# Estimates from a network trained on simulations

P63/mmc Hf2S(0001) on R-3m LaSb5O12(10-14) | ML-r2SCAN+rVV10 with HSE06 band edges (remark: this method failed a lab check) | n-type SBH: 0.9 eV